The numbers that follow are not calculations or measurements: all are machine-learned estimates of what the specified method would give. Some random noise has been added.

For Bi substituting for Si at the interface between Ca<sub>2</sub>N (relaxed from COD 2200084) and Si(111) (remark: an idealized interface), ML-r2SCAN meta-GGA gives the segregation energy (negative when the best interface site is more stable than a site inside the semiconductor) as -1.5 eV.
The entry for an extra Cl atom between lattice sites at the interface of Si(100) with an overlayer of CuAl (remark: an idealized interface) records the ML-r2SCAN meta-GGA segregation energy per dopant atom as -2.1 eV.
The ML-r2SCAN meta-GGA segregation energy per atom (most stable interface position minus a position inside the semiconductor) for substitutional Zn at the buried interface of ZrMo<sub>2</sub> (relaxed from COD 1522745)-covered Si(111) (remark: an idealized interface) is -2.0 eV.
The ML-HSE06 hybrid DFT result for the binding energy for neutral defects (energy released on pairing) of F on Si's site next to interstitial Ag in zinc-blende SiGe (F-43m, an ordered alloy) is about 2.6 eV.
As for one Na atom in an interstitial position in the interfacial region of CaGe (CrB type)/SiGe(100) (remark: an idealized interface), the segregation energy (energy change on moving the dopant from inside the semiconductor to its most stable interface site) with ML-r2SCAN meta-GGA comes out at -0.83 eV.
At the ML-HSE06 hybrid DFT level, the association energy for neutral defects (positive means attraction) for N on C's site next to S on C's site in C (Fd-3m) is 4.2 eV.
Here the interfacial work of separation (both surfaces relaxed, impurity retained by the one that binds it more strongly) for a film of Ir(111) on Ti-terminated Ti<sub>2</sub>AlN(0001) with 9.3e14 S atoms per square centimetre at the interface (remark: not checked against measurements) is given by ML-r2SCAN meta-GGA as about 0.6 J m-2.
Here the pairing energy (isolated defects minus complex) for neutral defects for the Na_{Si}–Cr_{i} complex in zinc-blende SiGe (F-43m, an ordered alloy) is given by ML-HSE06 hybrid DFT as about 2.2 eV.
ML-r2SCAN meta-GGA work of separation for Au(111) on YOF(0001) with 2.0 F atoms per square nanometre where the two meet (remark: not checked against measurements): 0.47 J m-2.
For one Cu atom in an interstitial position at an interface site in the amorphous Ba<sub>0.8</sub>La<sub>0.2</sub>O<sub>1.1</sub>/Si(100) stack (remark: an idealized interface; a learned potential made the glass), ML-r2SCAN meta-GGA gives the minimum segregation energy (interface minus semiconductor interior, at the most favourable site) as about 0.2 eV.
We consider the Cl_i defect at the junction of Sn and Si(111) (remark: an idealized interface), for which the ML-r2SCAN meta-GGA segregation energy per dopant atom is -3.22 eV.
The ML-HSE06 hybrid DFT prediction for the Eb (isolated defects minus complex) for neutral defects of a Co dopant on a Ge site paired with a F dopant on a Ge site in zinc-blende SiGe (ordered alloy phase) is about 1.1 eV.
For reference, the ML-HSE06 hybrid DFT Eb (neutral pair from neutral constituents, energy cost of separating the pair) for a vacancy of Mg next to Cl on O's site in MgO (Fm-3m) is about 6.15 eV.
